# Estimates from a network trained on simulations for materials that may not exist

We ran ML-r²SCAN+rVV10 on Ca2Se in Fm-3m, cubic and found that its opaque-surface solar absorptance α_sol is 63 %. When Be5N6 in P6_3/mcm, hexagonal is calculated with ML-r²SCAN, the opaque-surface solar absorptance α_sol is 53 %. We ran ML-r²SCAN on YSc3GaSn5Pt2 in P-3m1, trigonal and found that its opaque-surface solar absorptance α_sol is 43 %. We ran ML-r²SCAN on VGa3Ni2 in P4mm, tetragonal and found that its opaque-surface solar absorptance α_sol is 44 %.